Estimates, from a fitted model

Each compound, then its ML-estimated energy gap [eV]
SiAg<sub>2</sub>Sb<sub>2</sub>Se<sub>6</sub> 1.50
Al<sub>1.76</sub>Cu<sub>0.24</sub>Se<sub>2.7</sub> 2.60
P<sub>2</sub>SeCl<sub>2</sub>O<sub>11</sub> 4.43
PbAl<sub>5</sub>RbO<sub>9</sub> 4.75
TiLuKO<sub>4</sub> 3.89
cubic Zn<sub>0.87</sub>Hg<sub>0.13</sub>S (F-43m, #216) 2.73
hexagonal Bi<sub>3</sub>TeAuO<sub>9</sub> (P6<sub>3</sub>, #173) 2.20
GeBi<sub>3.2</sub>In<sub>0.8</sub>Te<sub>7</sub> 0.28